Surrogate-model predictions

With ML-estimated HSE06, we obtain for the interstitial Ni atom in the +1 charge state in tetragonal ZrO2 a kinetic barrier to long-range diffusion of 1.68 eV.

With surrogate HSE06, we obtain for the 1NN complex of P substituting for Hf with an interstitial N atom in monoclinic HfO2 a binding energy (positive if they attract) (P_Hf(+1) + N_i(+2) → P_Hf–N_i(+3)) of 1.04 eV.

With ML-estimated HSE06, we obtain for the Ge_Zr-Mg_Hf pair in Hf0.5Zr0.5O2 in hafnia's polar orthorhombic form, with Hf and Zr in alternate (001) planes (remark: shallow levels aren't counted) an energy of the +1/0 transition above the valence band top of 0.85 eV.

Calculations on the nearest-neighbour configuration of Cd at a site normally held by Ga and a single P atom replacing Ga in wurtzite GaN (space group P63mc) with surrogate HSE06 yield a binding energy (positive if they attract) (Cd_Ga(-1) + P_Ga(+2) → Cd_Ga–P_Ga(+1)) of 1.18 eV.

With ML-r2SCAN, we obtain for S atom at an interstitial site in charge state -2 in SiC (space group P63mc) (4H) a migration energy of 1.64 eV.

Calculations on Mo(i) with charge +3 in AlN (space group P63mc) (wurtzite) with estimated r2SCAN yield a migration enthalpy of 2.1 eV.

Calculations on Be occupying one Al site immediately neighbouring the Ti_Al substitutional defect in α-Al2O3 with estimated HSE06 yield a defect-pair binding energy for Be_Al(-1) + Ti_Al(+1) → Be_Al–Ti_Al(0) of 0.77 eV.

Calculations on the Sb_Hf-Zn_Hf pair in HfSiO4 (space group I41/amd) with surrogate HSE06 yield a charge-neutral pair binding energy of 4.16 eV.

Calculations on O(As) diffusing via V(As) with charge +2 in AlAs (zinc-blende) with estimated r2SCAN yield a migration barrier of 2.55 eV.

With ML-HSE06, we obtain for an extra, interstitial Be atom beside Sn at a Ti site in anatase (TiO2) a binding energy (positive if they attract) (Sn_Ti(0) + Be_i(+2) → Sn_Ti–Be_i(+2)) of 0.01 eV.

Calculations on the nearest-neighbour configuration of Hf at a site normally held by Ga and Fe at an interstitial site in beta-Ga2O3 (space group C2/m) with surrogate HSE06 yield a binding energy associated with Hf_Ga(+1) + Fe_i(+1) → Hf_Ga–Fe_i(+2) of -0.47 eV.

Calculations on F occupying one O site adjacent to Nb at a site normally held by Si in alpha-quartz SiO2 (space group P3221) with ML-HSE06 (remark: shallow levels aren't counted) yield a thermodynamic +2/+1 level above the valence band of 3.14 eV.

With ML-HSE06, we obtain for Ni_int carrying total charge +1 in In2O3 (bixbyite) a migration barrier of 0.63 eV.

With surrogate HSE06, we obtain for interstitial Cr beside a vacancy on the Mg site in B1 MgO a fixed-charge binding energy (q = -2) of 0.95 eV.

With ML-predicted HSE06, we obtain for the B_La-Co_i pair in rhombohedral LaAlO3 a fixed-charge binding energy (q = -2) of 2.3 eV.

With ML-predicted r2SCAN, we obtain for Sr substituting Pt and migrating via a Pt vacancy in fcc Pt a diffusion barrier of 2.02 eV.

With ML-estimated HSE06, we obtain for the nearest-neighbour pair of an extra Na atom between lattice sites and the Mn_i defect in diamond-cubic Ge (space group Fd-3m) (remark: shallow levels aren't counted) a transition level above valence band (+2/+1) of 0.39 eV.

Calculations on the C_Si-Y_Si pair in diamond cubic Si (space group Fd-3m) with ML-HSE06 yield a binding energy evaluated at the conduction band's bottom of 1.08 eV.

With estimated HSE06, we obtain for one In atom in place of a host Ga atom and Be occupying one Ga site on neighbouring sites in zinc-blende GaAs a binding energy for Be_Ga(-1) + In_Ga(0) → Be_Ga–In_Ga(-1) of 0.02 eV.

Calculations on P substituting for La next to a Ni atom at an interstitial site in hexagonal La2O3 with ML-predicted HSE06 yield a reaction energy gain for P_La(-3) + Ni_i(-2) → P_La–Ni_i(-5) of 1.36 eV.

Calculations on a complex of C in place of one Se atom and Ga on the W site in 2H-WSe2 with ML-predicted HSE06 yield a binding energy of the -2 complex of -0.01 eV.

With estimated HSE06, we obtain for C-site H with an adjacent C vacancy [-1] in C (diamond-cubic) a kinetic barrier to long-range diffusion of 4.99 eV.

With ML-predicted HSE06, we obtain for the Hf_Be substitutional defect directly beside Ta at a site normally held by Be in wurtzite BeO a binding energy (Fermi level at the valence band's top) of -3.22 eV.

Calculations on the nearest-neighbour configuration of In at a site normally held by Zn and Ta occupying one Zn site in wurtzite ZnO with ML-HSE06 (remark: shallow levels aren't counted) yield a transition level for +3/+2 relative to the VBM of 1.72 eV.

Calculations on the interstitial Zr atom [+1] in CdTe (space group F-43m) (zinc-blende) with estimated r2SCAN yield an energy barrier for diffusion (excluding formation) of 1.27 eV.

With surrogate HSE06, we obtain for a vacant Ga site beside C substituting for P in zinc-blende GaP (remark: shallow levels aren't counted) a ε(-1/-2) above the valence band maximum of 0.92 eV.

Calculations on C on S's site next to interstitial Ni in 2H-WS2 with estimated HSE06 (remark: shallow levels aren't counted) yield a transition level above valence band (0/-1) of 0.98 eV.

Calculations on N_S with a neighbouring V_S [-1] in ZnS (zinc-blende) with surrogate r2SCAN yield a hopping barrier for long-range diffusion of 2.64 eV.

Calculations on the 0 state of Pd atom at an interstitial site in zinc-blende GaSb with ML-predicted HSE06 yield a migration barrier of 0.32 eV.

With ML-HSE06, we obtain for one Fe atom in an interstitial position paired with interstitial H at nearest-neighbour distance in zinc-blende SiGe (an ordered alloy) a binding energy (Fermi level at the conduction band's bottom) of 0.42 eV.

With ML-estimated HSE06, we obtain for the Al_B-Re_B pair in cubic BN a complex binding energy for total charge +2 of 0.03 eV.